Note: every value here is a machine-learned estimate of the named method's result; none was calculated or measured. Some random noise has been added.

Modelling the N_i defect at the buried interface of a-Hf2La2O7-covered Si(100) (remark: an idealized interface; a learned potential made the glass) with surrogate r2SCAN meta-GGA, one finds that the segregation energy is -1.5 eV.
If you need the binding energy of the complex (neutral pair from neutral constituents, positive if bound) for a complex of substitutional Se and substitutional Sn in Si-I, surrogate HSE06 hybrid DFT gives 0.74 eV.
The entry for one palladium atom in an interstitial position at the interface that Si(100) forms with Co (remark: an idealized interface) records the surrogate r2SCAN meta-GGA dopant segregation energy as -1.59 eV.
This section concerns Sb(0001) deposited over phosphorus at an areal density of 13.5 nm^-2 on Mo-ended SrMoO3(001) (remark: not checked against measurements), whose film-substrate work of separation (including relaxation, with the impurity remaining on the surface where it is more stable) in surrogate r2SCAN meta-GGA is about 0.2 J/m².
Question: For diamond cubic Si (Fd-3m) containing one ruthenium atom in an interstitial position attached to the Sb2V cluster (remark: all defects neutral), what is the incremental interstitial binding energy in surrogate HSE06 hybrid DFT? Answer: 2.9 eV.
Entry for the Sn(100)/ZrN(001) interface after the addition of silicon at a dose of 9.5e14 cm^-2 (remark: not checked against measurements): surrogate r2SCAN meta-GGA impurity-modified work of separation = about 0.5 J/m².
Surrogate HSE06 hybrid DFT puts the binding energy (energy released on pairing) for neutral pair from neutral constituents for the (Au_Ga + Ba_Ga) complex in CuAu-I ordered In0.5Ga0.5As (No. 115, ordered alloy) at 0.5 eV.
We report the surrogate HSE06 hybrid DFT pairing energy (neutral defects, energy cost of separating the pair) for the complex formed by a substitutional Ta impurity at the Ge site and a substitutional Se impurity at the Si site in zinc blende SiGe (F-43m, an ordered alloy) as about 1.3 eV.
In surrogate HSE06 hybrid DFT, the binding energy (positive = bound) for neutral defects associated with a complex of a lanthanum dopant on a zinc site and a platinum dopant on a zinc site in zinc telluride is 1.41 eV.
At the surrogate HSE06 hybrid DFT level, the binding energy (positive if they attract) (between neutral defects) for the (As_Si + Fe_i) complex in zinc-blende Si0.5Ge0.5 (long-range-ordered alloy) is 0.5 eV.
The surrogate r2SCAN+rVV10 prediction for the relaxed separation work (lower of the values for leaving the impurity on the film or on the substrate) of the Ni(001)/BiOCl(001) interface with an amount of sulfur equivalent to 1/2 ML (remark: this method failed a lab check: a work of adhesion's change between two substrates) is about 0.3 J/m².
The association energy for neutral pair from neutral constituents (energy released on pairing) obtained with surrogate HSE06 hybrid DFT for a Sb substitutional on O paired with a Sc substitutional on Hf in monoclinic ordered Hf0.5Zr0.5O2 (Pc, ordered alloy phase) is 2.01 eV.
The surrogate r2SCAN+rVV10 result for the relaxed interfacial work of separation of the interface between Ir(111) and Al-ended Ti3AlC2(0001) containing fluorine at a dose of 1.1e15 cm^-2 (remark: this method has passed no lab check, and failed one on pairs that react) is 3.60 J/m².
